Surrogate-model predictions

compound  symmetry  system  functional  result
α-Al2O3  R-3c  B on Al's site next to Be on Al's site  estimated HSE06 hybrid DFT  association energy (Fermi energy at mid-gap, energy released on pairing) 0.14 eV
monoclinic HfO2  P21/c, No. 14  nearest-neighbor Ca_Hf–Se_O pair  ML-estimated HSE06 hybrid DFT  association energy (Fermi energy at the conduction band edge, energy released on pairing) 0.32 eV